Estimates for ideal, clean interfaces

| formula | theory | remark | work of separation [J/m²] |
|---|---|---|---|
| TiSi₂ (001) [Cmcm] grown on Rh₂P (100) [Fm3̄m] | ML-r2SCAN+rVV10 | - | 4.8 |
| Co₂AlSi₂ (112̄0) [P3̄m1] grown on AlF₃ (101̄4) [R3̄c] | ML-r2SCAN+rVV10 | this method failed a lab check: work of separation | 0.5 |
| Nb₂B₃ (010) [Cmcm] grown on NdTe (100) [Fm3̄m] | ML-r2SCAN+rVV10 | - | 2.1 |
| TaAs (103) [I4₁md] grown on AgBr (100) [Fm3̄m] | ML-r2SCAN+rVV10 | this method failed a lab check: work of separation | 0.7 |